Estimates for ideal, clean interfaces

Within ML-estimated r2SCAN+rVV10, tetragonal Fe₂B(101) covered by trigonal TiTe₂(0001) is found to have a work of separation of 1.19 J/m^2.
TiSi₂(001) [Cmcm] covered by hexagonal Re(0001) was studied in ML-estimated r2SCAN+rVV10, where its work of separation equals 4.28 J/m^2.
Within ML-estimated r2SCAN+rVV10, Pnma Ni2Si(100) on Fd-3m Bi2Ru2O7(100) is found to have a work of separation of 2.24 J/m^2.
Within ML-estimated r2SCAN+rVV10, Pm-3m Ti3AlN(111) on Pn-3m Cu2O(111) (remark: this method failed a lab check: work of separation) is found to have a work of separation of 4.3 J/m^2.